# Machine-learning estimates for possibly hypothetical materials (not simulated directly)

NbGe2 on top of diamond(111) / ML-DFT-r2SCAN / interface energy per unit area: 3.52 J/m2
VNi3 on top of Si(111), with Ge segregation / ML-DFT-r2SCAN / interface energy per unit area: -0.07 J/m2
TaC on top of InGaAs2(001) / ML-DFT-r2SCAN / interface energy per unit area: 1.28 J/m2
Co on top of β-Ga2O3(100) / ML-DFT-r2SCAN / interface energy per unit area: 2.71 J/m2
LaZn4 on CdZnTe2(110) / ML-DFT-r2SCAN / interface energy per unit area: -0.01 J/m2
Er5Ga3 on top of GaAs(001) / ML-DFT-r2SCAN / interface energy per unit area: -1.28 J/m2
RuB2 on top of c-BN(001) / ML-DFT-r2SCAN / interface energy per unit area: 4.17 J/m2
HfOs on Si(111), with segregated Ir / ML-DFT-r2SCAN / interface energy per unit area: 0.48 J/m2
PtSi on top of AlN(0001) / ML-DFT-r2SCAN / interface energy per unit area: 1.57 J/m2
TaPt3 on Ga2AsP(001) / ML-DFT-r2SCAN / interface energy per unit area: 1.00 J/m2
HfPt3 on top of AlN(10-10) / ML-DFT-r2SCAN / interface energy per unit area: 2.24 J/m2
IrGe on CdSe(000-1) / ML-DFT-r2SCAN / interface energy per unit area: 1.06 J/m2
Nb3Ga2 on top of O-terminated diamond(001) / ML-DFT-r2SCAN / interface energy per unit area: -3.07 J/m2
ErS on top of CdSe(0001) / ML-DFT-r2SCAN / interface energy per unit area: -0.75 J/m2
MgEr on top of CdS(0001) / ML-DFT-r2SCAN / interface energy per unit area: -2.92 J/m2
Gd on top of GaN(0001) / ML-DFT-r2SCAN / interface energy per unit area: -3.00 J/m2
TiH2 on top of CdS(10-10) / ML-DFT-r2SCAN / interface energy per unit area: 0.21 J/m2
Ti2Pd3 on top of Si(001), with Ca segregation / ML-DFT-r2SCAN / interface energy per unit area: 0.01 J/m2
RhIn on top of GaP(110) / ML-DFT-r2SCAN / interface energy per unit area: 0.81 J/m2
ZrCu5 on top of ZnS(001) / ML-DFT-r2SCAN / interface energy per unit area: 0.19 J/m2
RuB2 on top of Ga2AsP(001) / ML-DFT-r2SCAN / interface energy per unit area: 1.52 J/m2
ZrB2 on GaN(000-1) / ML-DFT-r2SCAN / interface energy per unit area: 0.45 J/m2
CoSi2 on top of ZnO(10-10) / ML-DFT-r2SCAN / interface energy per unit area: 0.44 J/m2
HfPt3 on top of c-BN(110) / ML-DFT-r2SCAN / interface energy per unit area: 3.93 J/m2
LaSe on 3C-SiC(110) / ML-DFT-r2SCAN / interface energy per unit area: 2.26 J/m2
PdCu on top of c-BN(001) / ML-DFT-r2SCAN / interface energy per unit area: 4.52 J/m2
LaSi on AlN(000-1) / ML-DFT-r2SCAN / interface energy per unit area: 1.65 J/m2
MoRh3 on top of CdSe(0001) / ML-DFT-r2SCAN / interface energy per unit area: 1.12 J/m2
Mo3Ge on top of Si(111), with B segregation / ML-DFT-r2SCAN / interface energy per unit area: 0.96 J/m2
PdPb2 on top of InP(001) / ML-DFT-r2SCAN / interface energy per unit area: 0.63 J/m2
ReSi on top of AlN(000-1) / ML-DFT-r2SCAN / interface energy per unit area: 2.26 J/m2
Ti5Si3 on ZnS(001) / ML-DFT-r2SCAN / interface energy per unit area: 0.24 J/m2